Approximate values: calculated results with some random noise added.

Turning to a defect pair of silicon-site scandium and the fluorine interstitial in 4H-carborundum (P6_3mc), the approximate r2SCAN meta-GGA pairing energy (Sc_{Si}^0 + F_{i}^+ → (Sc_{Si}-F_{i})^+, energy released on pairing) amounts to 1.61 eV.
Approximate r2SCAN meta-GGA puts the bulk-to-interface segregation energy ΔE_seg (In0.5Ga0.5As bulk reference) for Bi replacing As at the interface between In0.5Al0.5As and the In0.5Ga0.5As(001) substrate (1.44×10¹⁴ atoms/cm²) at -0.07 eV.
[approximate r2SCAN meta-GGA] The highest solute-jump saddle-point energy Esp for migration of the Ga_{Si}–v_{Si} pair in 4H-carborundum (q = -2, unpaired electrons: 3) (remark: The lowest form has the vacancy as far from the guest as the definition allows, so they may repel, and be kept together only by the definition; At the lowest form or the saddle a carrier is only weakly bound, and spreads over much of the supercell; If the spin changes on the way, to 1 unpaired electrons, the barrier in r2SCAN could be as low as 3.64 eV; If the spin changes on the way, to 1 unpaired electrons, the barrier in HSE06 could be as low as 3.52 eV) is 3.21 eV.
Checked the approximate HSE06 + SOC E_seg (bulk → site) for the amorphous Ti0.50(Si,Ge)0.50 contact to Si0.5Ge0.5 with B substituted for Ge at film site 24 (neighbours: 7 Ti, wide sample 6) and got 0.3 eV.
Using approximate r2SCAN meta-GGA, we find that the ideal work of separation with unrelaxed surfaces for a largely disordered Al3Ru gate on amorphous hafnium oxide, interfacial oxygen 2 nm⁻² (remark: a learned potential made the glass) is 3.1 J m⁻².
Entry for monolayer GeSe on Mo(111) (remark: the sheet didn't stay whole): approximate r²SCAN+rVV10 work of separation without relaxation = about 3.91 J m⁻².
For a system consisting of Tl substituting for Ge or Si at the interface between Si0.5Ge0.5 and the Ge(001) substrate (1.55×10¹⁴ atoms/cm²) (remark: the alloy is an ordered stand-in), the approximate HSE06 hybrid DFT ΔE (substituting for Ge in Ge atomic layer 2, relative to the main interface site) is about -0.01 eV.
Note on a defect pair of boron-site silicon and a missing boron atom in c-boron nitride: pairing energy (Si_{B}^+ + v_{B}^2- → (Si_{B}-v_{B})^-, energy released on pairing) with approximate PBE0 is 1.96 eV.
Within the approximate r²SCAN+rVV10 approximation, the work of separation without relaxation for 1L-MoTe2 on a platinum ditelluride electrode takes the value about 0.5 J m⁻².
With the approximate HSE06 + SOC functional, the change in electron Schottky barrier height for P_Si at the a-Ti0.62(Si,Ge)0.38/Si0.5Ge0.5 contact (sample 1, plane 4, site 1, neighbours: 2 Ge, 2 Si) works out to about -1.0 eV.
Q: What is the approximate PBE0 pairing energy (Ge_{Al}^- + N_{i}^- → (Ge_{Al}-N_{i})^2-, energy released on pairing) for Ge on Al's site next to interstitial N in wurtzite AlN (P63mc)? A: about 1.19 eV.
